These calculated values have been blurred a little, so none is exact.

For reference, the approximate r2SCAN+rVV10 with HSE06 band edges valence band offset (bottom layer relative to the top layer) for 1L-LaOBr/1L-AlOCl (remark: this method failed a lab check: barrier for holes) is -1.21 eV.
The approximate r2SCAN+rVV10 with HSE06 band edges result for the valence band offset (bottom layer relative to the top layer) of 1L-CaFI/1L-WSe₂ (remark: this method failed a lab check: barrier for holes) is 1.9 eV.
Within approximate r2SCAN+rVV10 with HSE06 band edges, the valence band offset (bottom layer relative to the top layer) for 1L-MoSe₂/1L-MoSi₂N₄ (remark: this method failed a lab check: barrier for holes) comes to -0.2 eV.
[approximate r2SCAN+rVV10 with HSE06 band edges] The valence band offset (bottom layer relative to the top layer) for GaGeTe on PbI2 (remark: this method failed a lab check: barrier for holes) is about -1.55 eV.
The predicted valence band offset (bottom layer relative to the top layer) for GaS on SbI3 (remark: this method failed a lab check: barrier for holes), using approximate r2SCAN+rVV10 with HSE06 band edges, is about 0.63 eV.
The approximate r2SCAN+rVV10 with HSE06 band edges prediction for the valence band offset (bottom layer relative to the top layer) of 1L-Sb₂Te₃/1L-phosphorene (remark: this method failed a lab check: barrier for holes) is about -0.1 eV.
The approximate r2SCAN+rVV10 with HSE06 band edges result for the valence band offset (bottom layer relative to the top layer) of 1L-MgBr₂/1L-SnS₂ (remark: this method failed a lab check: barrier for holes) is about 0.90 eV.
